* Pnma TiSi(001) on I41/a BaMoO4(001): ML-r2SCAN+rVV10 with HSE06 band edges (remark: this method failed a lab check) n-type Schottky barrier 0.80 eV
* B2 HoMg(100) contact to orthorhombic BaZnF₄(010): ML-r2SCAN+rVV10 with HSE06 band edges (remark: this method failed a lab check; 4f levels left out) n-type Schottky barrier 0.53 eV
* tetragonal TiAl₃(001) contact to SiO₂(110) (I4̄2d): ML-r2SCAN+rVV10 with HSE06 band edges (remark: this method failed a lab check) n-type Schottky barrier 2.78 eV
* orthorhombic PdSi(011) contact to cubic SrTiO₃(100): ML-r2SCAN+rVV10 with HSE06 band edges (remark: this method failed a lab check) n-type Schottky barrier 0.16 eV
* body-centered tetragonal In(001) contact to tetragonal SrHBr(001): ML-r2SCAN+rVV10 with HSE06 band edges (remark: this method failed a lab check) n-type Schottky barrier 1.74 eV
* hexagonal NbSi₂(101̄0) contact to monoclinic HfSe₃(101̄), fit 3: ML-r2SCAN+rVV10 with HSE06 band edges (remark: this method failed a lab check) n-type Schottky barrier 0.65 eV
* Pm-3n Mo3Ga(100) on F-43m AlSb(110): ML-r2SCAN+rVV10 with HSE06 band edges (remark: this method failed a lab check) n-type Schottky barrier 0.95 eV
* bcc Cr(111) contact to rhombohedral CdCl₂(0001): ML-r2SCAN+rVV10 with HSE06 band edges (remark: this method failed a lab check) n-type Schottky barrier 0.30 eV
* fcc Al(100) contact to cubic Mg₂Ge(111): ML-r2SCAN+rVV10 with HSE06 band edges (remark: this method failed a lab check) n-type Schottky barrier 0.15 eV
* hexagonal ZrNi₃(101̄0) contact to orthorhombic RuAs₂(101): ML-r2SCAN+rVV10 with HSE06 band edges (remark: this method failed a lab check) n-type Schottky barrier 0.46 eV
* bcc Nb(110) contact to cubic CoAl₂O₄(110): ML-r2SCAN+rVV10 with HSE06 band edges (remark: this method failed a lab check) n-type Schottky barrier 2.49 eV
* hexagonal Ru(101̄0) contact to orthorhombic RbO(001): ML-r2SCAN+rVV10 with HSE06 band edges (remark: this method failed a lab check) n-type Schottky barrier 2.64 eV
* tetragonal Hf₃Si₂(100) contact to tetragonal Cu₂HgSiTe₄(001): ML-r2SCAN+rVV10 with HSE06 band edges (remark: this method failed a lab check) n-type Schottky barrier 0.45 eV
* Fm-3m Al(111) on P-3m1 SnSe2(0001): ML-r2SCAN+rVV10 with HSE06 band edges (remark: this method failed a lab check) n-type Schottky barrier 0.35 eV
* orthorhombic YGe₃(010) contact to hexagonal BN(0001): ML-r2SCAN+rVV10 with HSE06 band edges (remark: this method failed a lab check) n-type Schottky barrier 1.06 eV
* β-W(111) contact to orthorhombic Ge₂ON₂(100): ML-r2SCAN+rVV10 with HSE06 band edges (remark: this method failed a lab check) n-type Schottky barrier 1.56 eV
* P21/m HfTe3(001) on P63mc AlN(10-10): ML-r2SCAN+rVV10 with HSE06 band edges (remark: this method failed a lab check) n-type Schottky barrier 3.99 eV
* CsCl-type TbZn(110) contact to cubic SrF₂(111): ML-r2SCAN+rVV10 with HSE06 band edges (remark: this method failed a lab check; 4f levels left out) n-type Schottky barrier 1.80 eV
* hexagonal LaCu₂(101̄1) contact to monoclinic Al₂O₃(100): ML-r2SCAN+rVV10 with HSE06 band edges (remark: this method failed a lab check) n-type Schottky barrier 1.61 eV
* orthorhombic SrSn(010) contact to orthorhombic BaPdS₂(110): ML-r2SCAN+rVV10 with HSE06 band edges (remark: this method failed a lab check) n-type Schottky barrier -0.07 eV
* fcc Al(111) contact to orthorhombic FeP₂(010): ML-r2SCAN+rVV10 with HSE06 band edges (remark: this method failed a lab check) n-type Schottky barrier 0.32 eV
* CsCl-type SmRh(110) contact to rhombohedral Ga₂O₃(0001): ML-r2SCAN+rVV10 with HSE06 band edges (remark: this method failed a lab check; 4f levels left out) n-type Schottky barrier 0.51 eV
* cubic LaRu₂(110) contact to cubic SrMnO₃(111): ML-r2SCAN+rVV10 with HSE06 band edges (remark: this method failed a lab check) n-type Schottky barrier 0.15 eV
* tetragonal Ta₂B(101) contact to trigonal Sm₂O₂Se(011̄1): ML-r2SCAN+rVV10 with HSE06 band edges (remark: this method failed a lab check; 4f levels left out) n-type Schottky barrier 0.73 eV